At the ML-r2SCAN+rVV10 level, a NiO(100)/tetragonal HfO$_{2}$(001) stack, lattice match 2 (remark: this method failed a lab check) shows a work of separation of 1.23 J/m².